ML-DFT-r2SCAN gives Cu14HfS8 (No. 12) a high-frequency dielectric constant ε_∞ (r2SCAN) of 11.

ML-r2SCAN and r2SCAN+rVV10 gives Bi6Ca4Sr2S15 (No. 2) an ε(0) of 41.

an ML model of the study of a defect (r2SCAN, against HSE06's band edges) gives Mn on Lu's site in LuNbO4 (C2/c) (remark: further charges may be stable) a formation energy of the defect with the Fermi level at mid-gap, under growth conditions that favour it of 0.9 eV.

ML-DFT-r2SCAN predicts that Na5BiP2O8F2 (No. 2) has an effective hole mass of 7 mₑ.

ML-RPBE gives the (100) surface of MgAt (Pm-3m) an adsorption energy of CO calculated with the RPBE functional of -0.2 eV.

ML-r2SCAN+rVV10 predicts that the (0001) surface of AuGa7Zn4Se14S2 (No. 143) has a surface energy σ of 0.4 J/m².

ML-DFT-r2SCAN predicts that W2Bi2Tb2O11F2 (No. 2) has a formation enthalpy of -2.7 eV per atom.

ML-HSE06 with spin–orbit coupling gives the interface of Ga0.125Al0.875As with ZnTe0.25Se0.75, strained to Zn0.75Cd0.25Se (001) (remark: this method failed a lab check) a conduction band step from Al0.875Ga0.125As to ZnSe0.75Te0.25 of -0.1 eV.

an ML model of a dielectric-dependent hybrid with spin–orbit coupling gives SrHf0.25Sn0.75O3/CaSnO3 on LaGaO3(001) (remark: this method failed a lab check) a conduction band step from SrHf0.25Sn0.75O3 to CaSnO3 of -0.6 eV.

ML-r2SCAN+rVV10 predicts that amorphous Hf18.8Si15.7Al4.7O30.4N30.4 (remark: a learned potential made the glass) has a mass density ρ_m of 6.6 g/cc.

ML-r2SCAN+rVV10 gives Pm-3m K3AuO(110) on Pnnm RuAs2(010) (remark: this method failed a lab check) a work of separation of 0.5 J/m².

an ML model of a learned potential predicts that amorphous Sb44As9Si6Se41 has a ρ_mass of 5.1 g/cc.

ML-r2SCAN+rVV10 predicts that monolayer antimonene on V(110) has a work of separation without relaxation of 1.9 J/m².

ML-DFT-r2SCAN gives ordered K0.5Rb0.5Al2ZnP3 (No. 173) (remark: without LO-TO splitting) a highest optical phonon frequency at Γ of 455 cm-1.

ML-DFT-PBEsol gives the (0001) surface of TaTi3S6 (No. 148) an electron work function of 4.0 eV.

ML-r2SCAN+rVV10, from the Fermi surface gives Sr9Zn10Ga6N12 (P1) an average Drude plasma frequency of 2.4 eV.

ML-r2SCAN with HSE06 band edges predicts that an In dopant on a Ga site in Ga2Ca3P4 (No. 15) (remark: further charges may be stable) has an ε(+1/0) − E_v of 0.0 eV.

ML-r2SCAN+rVV10 with HSE06 band edges predicts that Cm AlGa3N4(010) [wurtzite (11-20)] on Pca21 Bi2MoO6(120) has a valence band step from Bi2MoO6 to AlGa3N4 of 0.9 eV.

ML-r2SCAN+rVV10 predicts that Ga2ZnTeSe3 (No. 60) has an electron effective mass of 0.20 mₑ.

ML-DFT-r2SCAN predicts that InPbIO6 (No. 149) has an electron effective mass of 0.5 mₑ.

ML-DFT-r2SCAN gives copper divanadate (No. 189) a formation enthalpy of -1.8 eV per atom.

ML-r2SCAN with HSE06 band edges gives the Sb self-interstitial in Ag3SbS4 (No. 31) (optimal growth conditions for forming the defect) (remark: further charges may be stable) an energy of defect formation with the Fermi level at the gap centre of 1.8 eV.

an ML model of the study of adsorption in HSE06+D4 (starting from r2SCAN's structures) predicts that the (311) surface of MgNiRuGe (F-43m) has an E_ads of OH (HSE06+D4) of -1.2 eV.

ML-r2SCAN with HSE06 band edges gives NbRh/ZnO(000-1) (remark: this method failed a lab check) a Schottky barrier to the conduction band of 0.0 eV.